Estimates, from a fitted model

# ML-estimated C13 [gigapascals]; ML-estimated highest zone-center phonon frequency [cm⁻¹]; ML-estimated Debye temperature [K]
Ba3CaNi2O6 is 59 660 320
F2 is 2.73 1100 160
Sc0.05Zr0.95 (P63/mmc) is 63 190 280
Fe1.75Cu0.25O3 is 139 670 550
CoCl3 is 13.5 380 230
LiMgBrN2 (I4/mmm) is 17.4 1300 330
Ni<sub>0.15</sub>Ru<sub>0.85</sub> is 161 270 510
ZrIn<sub>3</sub> is 46.6 180 290
Y<sub>10</sub>Se<sub>14</sub>O is 44.5 300 260
Li<sub>3</sub>LaO<sub>3</sub> is 54 630 540
Dy<sub>6</sub>Ta<sub>3</sub>W is 47.5 180 180
Ga0.7Sc0.3N is 121 720 570